Machine-learning estimates for materials that may not exist (not simulated directly)

When Ba3NF3 in R3 is calculated with ML-DFT-r2SCAN, the hole eff. mass is 8.6 m_e. We ran ML-r2SCAN+rVV10 on C16H10CuN12 in P-1 and found that its hole eff. mass is 14.6 m_e. When ZrSnSiO6 in C2/m is calculated with ML-DFT-r2SCAN, the hole eff. mass is 2.56 m_e. We ran ML-r2SCAN+rVV10 on CsPuTe4 in P4/nbm and found that its hole eff. mass is 1.44 m_e. When Na2Sc2ThTe6 in C2/m is calculated with ML-r2SCAN+rVV10, the hole eff. mass is 0.55 m_e. When Rb2PbGeCl6 in P1 is calculated with ML-r2SCAN+rVV10, the hole eff. mass is 0.266 m_e. When Cu3MoO5(SeO4) in Pnma is calculated with ML-DFT-r2SCAN, the hole eff. mass is 8.6 m_e. We ran ML-DFT-r2SCAN on CsRbMgF4 in I4mm and found that its hole eff. mass is 5.6 m_e. We ran ML-DFT-r2SCAN on BaSrGe in F-43m and found that its hole eff. mass is 1.30 m_e. We ran ML-r2SCAN+rVV10 on C8H10FN3O5 in P21 and found that its hole eff. mass is 11.6 m_e. We ran ML-DFT-r2SCAN on NaGd2SbO6 in R3 and found that its hole eff. mass is 7.1 m_e. When NaNi2ReN4 in P21 is calculated with ML-DFT-r2SCAN, the hole eff. mass is 3.4 m_e. When NaNpSSe in R3m is calculated with ML-r2SCAN+rVV10, the hole eff. mass is 1.18 m_e. When Y4PuH2OsO12 in P21/c is calculated with ML-DFT-r2SCAN, the hole eff. mass is 8.0 m_e. We ran ML-DFT-r2SCAN on NaMgRhH6 in F-43m and found that its hole eff. mass is 3.23 m_e. When MoSe4Br in P-1 is calculated with ML-r2SCAN+rVV10, the hole eff. mass is 1.95 m_e. We ran ML-r2SCAN+rVV10 on Y(SH)Se in Cmc21 and found that its hole eff. mass is 0.72 m_e. When Ca8Mg7Ge14Sb2O48 in C2/c is calculated with ML-DFT-r2SCAN, the hole eff. mass is 10.4 m_e. We ran ML-r2SCAN+U on Cs2PuF2Cl4 in I4/mmm and found that its hole eff. mass is 6.1 m_e. We ran ML-DFT-r2SCAN on Ca2Bi2O2Se3 in C2/m and found that its hole eff. mass is 0.36 m_e. When V2Ni3Sb4O17 in P1 is calculated with ML-r2SCAN+U, the hole eff. mass is 15.9 m_e. When Nd7GdFe8Se24 in P-1 is calculated with ML-r2SCAN+U, without spin-orbit coupling, averaged at 300 K, over all directions, the avg. m_h* is 0.94 m_e. We ran ML-r2SCAN+rVV10 on Sr2BiCl in R-3m and found that its hole eff. mass is 0.84 m_e. When Ra2PbCeO6 in R-3 is calculated with ML-DFT-r2SCAN, the hole eff. mass is 1.49 m_e.